Calculated results with some random noise added

- alpha-quartz silicon(IV) oxide [No. 154], N-for-O substitution complexed with a S-for-O substitution (NO–SO): approximate HSE06 association energy for (N_O-S_O)⁺¹ formed from N_O⁰ + S_O⁺¹ (positive means attraction) 2.01 eV
- carbon (C) [No. 227], substitutional O (OC): approximate HSE06 (+2/+1) CTL above the VBM 0.61 eV
- alpha-aluminum(III) oxide, La-for-Al substitution complexed with an Y-for-Al substitution (LaAl–YAl): approximate HSE06 association energy for (La_Al-Y_Al)⁻¹ formed from La_Al⁰ + Y_Al⁰ + e⁻ (positive means attraction) 0.79 eV
- ordered zinc-blende Si₀.₅Ge₀.₅ [No. 216], Ar diffusing interstitially, neutral: approximate r2SCAN E_mig for 3D diffusion 1.41 eV
- MgO [Fm-3m], Ga on Mg's site next to Na on Mg's site: approximate HSE06 association energy for (Ga_Mg-Na_Mg)⁰ formed from Ga_Mg⁺¹ + Na_Mg⁻¹ (positive means attraction) 0.35 eV
- monoclinic zirconium(IV) oxide [No. 14], Ge-for-Zr substitution complexed with a Sc-for-Zr substitution (GeZr–ScZr): approximate HSE06 association energy for neutral defects (positive means attraction) -0.3 eV
- monoclinic hafnium(IV) oxide, Sn-for-Hf substitution complexed with the O self-interstitial (Sn_Hf–Oᵢ): approximate HSE06 association energy for Fermi level at the host's own trapped hole's level (positive means attraction) 0.2 eV
- wurtzite gallium mononitride [No. 186], Ca-for-Ga substitution complexed with a F-for-N substitution (CaGa–FN): approximate HSE06 (+1/-1) CTL above the VBM 2.94 eV
- zinc-blende cadmium(II) telluride [No. 216], Ga-for-Cd substitution complexed with an interstitial H atom (Ga_Cd–Hᵢ): approximate HSE06 (+2/0) CTL above the VBM 0.55 eV
- hafnon (hafnium(IV) silicate), F-for-O substitution complexed with a La-for-Hf substitution (FO–LaHf): approximate HSE06 association energy for (F_O-La_Hf)⁰ formed from F_O⁺¹ + La_Hf⁻¹ (positive means attraction) 0.93 eV
- hexagonal lanthanum sesquioxide, Sr-for-La substitution complexed with a La vacancy (SrLa–VLa): approximate HSE06 association energy for (Sr_La-V_La)⁻⁴ formed from Sr_La⁻¹ + V_La⁻³ (positive means attraction) 0.04 eV
- wurtzite zinc monoxide, Mg-for-Zn substitution complexed with a Mg-for-Zn substitution (MgZn–MgZn): approximate HSE06 association energy for neutral defects (positive means attraction) -0.47 eV
- indium gallium zinc oxide (InGaZnO₄) [No. 10], Al-for-Zn substitution complexed with an In vacancy (AlZn–VIn), ordered mixed crystal: approximate HSE06 (remark: Al_Zn–v_In can rearrange into a lower defect) association energy for (Al_Zn-V_In)⁻² formed from Al_Zn⁺¹ + V_In⁻³ (positive means attraction) 1.38 eV
- bixbyite diindium trioxide [No. 206], Ge-for-In substitution complexed with a Mg-for-In substitution (GeIn–MgIn): approximate HSE06 association energy for (Ge_In-Mg_In)⁰ formed from Ge_In⁺¹ + Mg_In⁻¹ (positive means attraction) 0.11 eV
- CuAu-I ordered InGaAs2 [P-4m2], S on As's site next to Sn on In's site, an ordered alloy: approximate HSE06 association energy for (S_As-Sn_In)⁺² formed from S_As⁺¹ + Sn_In⁺¹ (positive means attraction) -0.51 eV
- bulk 2H-tungsten(IV) sulfide [No. 194], Mn diffusing interstitially, +2 charge state, unpaired electrons: 5: approximate HSE06 migration energy in the (0 0 1) plane 0.88 eV
- cubic scandium sesquioxide [No. 206], N-for-O substitution complexed with a Si-for-Sc substitution (NO–SiSc): approximate HSE06 association energy for (N_O-Si_Sc)⁺³ formed from N_O⁺² + Si_Sc⁺¹ (positive means attraction) 0.81 eV
- ordered Hf₀.₅Zr₀.₅O₂ [No. 7], C-for-O substitution complexed with an Y-for-Hf substitution (CO–YHf), ordered mixed crystal: approximate HSE06 association energy for Fermi level at the conduction band minimum (positive means attraction) -0.93 eV
- rutile tin(IV) oxide, Al-for-Sn substitution complexed with an O vacancy (AlSn–VO): approximate HSE06 (+2/+1) CTL above the VBM -0.25 eV
- zinc-blende gallium monophosphide [No. 216], Cd-for-Ga substitution complexed with a P vacancy (CdGa–VP): approximate HSE06 (remark: v_P can rearrange into a lower defect) association energy for neutral defects (positive means attraction) 2.55 eV
- diamond cubic elemental silicon, interstitial N atom (Nᵢ): approximate HSE06 (0/-1) CTL above the VBM 1.04 eV
- sinoite (disilicon dinitride oxide), Al-for-Si substitution complexed with an Al-for-Si substitution (AlSi–AlSi): approximate HSE06 (0/-1) CTL above the VBM 0.55 eV
- cubic Y2O3 [Ia-3], F on O's site next to Hf on Y's site: approximate HSE06 (0/-1) CTL above the VBM 4.84 eV
- β-gallium sesquioxide [No. 12], Be-for-Ga substitution complexed with a Mg-for-Ga substitution (BeGa–MgGa): approximate HSE06 (0/-1) CTL above the VBM 1.3 eV